{"formula": "HfSi2 on Ga2AsP(110)", "xc": "ML-DFT-r2SCAN", "γ_int [J/m2]": 0.70}
{"formula": "TaGe₂ contact to BeTe(001)", "xc": "ML-DFT-r2SCAN", "γ_int [J/m2]": 1.31}
{"formula": "TaIr₃ contact to ZnS(001)", "xc": "ML-DFT-r2SCAN", "γ_int [J/m2]": 1.69}
{"formula": "Ru2Si on BeTe(001)", "xc": "ML-DFT-r2SCAN", "γ_int [J/m2]": 1.36}
{"formula": "ZrPd3 on CdSe(0001)", "xc": "ML-DFT-r2SCAN", "γ_int [J/m2]": 0.85}
{"formula": "ErPt₃ contact to 6H-SiC(000-1)", "xc": "ML-DFT-r2SCAN", "γ_int [J/m2]": 1.02}
{"formula": "Au3Zn on ZnO(0001)", "xc": "ML-DFT-r2SCAN", "γ_int [J/m2]": 0.74}
{"formula": "Ti₅Si₃ contact to BP(110)", "xc": "ML-DFT-r2SCAN", "γ_int [J/m2]": 1.17}
{"formula": "Sc₅Si₃ contact to ZnO(000-1)", "xc": "ML-DFT-r2SCAN", "γ_int [J/m2]": -4.71}
{"formula": "IrSi contact to BAs(001)", "xc": "ML-DFT-r2SCAN", "γ_int [J/m2]": 1.25}
{"formula": "NiSb contact to Si(001), with interfacial F", "xc": "ML-DFT-r2SCAN", "γ_int [J/m2]": -0.02}
{"formula": "NbZn₃ contact to AlSb(110)", "xc": "ML-DFT-r2SCAN", "γ_int [J/m2]": 1.01}
{"formula": "Y₅Ge₃ contact to AlGaN₂(000-1)", "xc": "ML-DFT-r2SCAN", "γ_int [J/m2]": 0.61}
{"formula": "Pd₂Ga contact to In₂AsP(001)", "xc": "ML-DFT-r2SCAN", "γ_int [J/m2]": 0.74}
{"formula": "YIr contact to CdTe(001)", "xc": "ML-DFT-r2SCAN", "γ_int [J/m2]": -0.24}
{"formula": "Pt₂Ga₃ contact to Si(111), with interfacial Pt", "xc": "ML-DFT-r2SCAN", "γ_int [J/m2]": 0.01}
{"formula": "HfN contact to Ga₂AsP(001)", "xc": "ML-DFT-r2SCAN", "γ_int [J/m2]": 1.14}
{"formula": "ZrNi₂Ga contact to AlGaSb₂(001)", "xc": "ML-DFT-r2SCAN", "γ_int [J/m2]": 0.47}
{"formula": "LaSi₂ contact to GaN(0001)", "xc": "ML-DFT-r2SCAN", "γ_int [J/m2]": 0.67}
{"formula": "Ti₂AlN contact to Ga₂AsSb(001)", "xc": "ML-DFT-r2SCAN", "γ_int [J/m2]": -0.35}
{"formula": "TiCu2Al on AlGaAs2(001)", "xc": "ML-DFT-r2SCAN", "γ_int [J/m2]": 0.95}
{"formula": "CuTe on ZnSe(110)", "xc": "ML-DFT-r2SCAN", "γ_int [J/m2]": 0.58}
{"formula": "Mg₂Au contact to AlN(0001)", "xc": "ML-DFT-r2SCAN", "γ_int [J/m2]": 1.64}
{"formula": "ScCu2Ga on InAs(110)", "xc": "ML-DFT-r2SCAN", "γ_int [J/m2]": -0.07}
{"formula": "RhGe on GaN(000-1)", "xc": "ML-DFT-r2SCAN", "γ_int [J/m2]": 1.72}
{"formula": "LaOs₂ contact to GaAs(001)", "xc": "ML-DFT-r2SCAN", "γ_int [J/m2]": -1.25}
{"formula": "YSb contact to O-terminated diamond(111)", "xc": "ML-DFT-r2SCAN", "γ_int [J/m2]": -5.01}
{"formula": "TaRu contact to α-Ga₂O₃(0001)", "xc": "ML-DFT-r2SCAN", "γ_int [J/m2]": -0.45}
{"formula": "TaN on Ge(110)", "xc": "ML-DFT-r2SCAN", "γ_int [J/m2]": -0.05}
{"formula": "Zr₂Pd contact to 4H-SiC(000-1)", "xc": "ML-DFT-r2SCAN", "γ_int [J/m2]": 1.01}
{"formula": "VP contact to CdSe(10-10)", "xc": "ML-DFT-r2SCAN", "γ_int [J/m2]": 1.29}
{"formula": "YNi₃ contact to ZnO(0001)", "xc": "ML-DFT-r2SCAN", "γ_int [J/m2]": -3.40}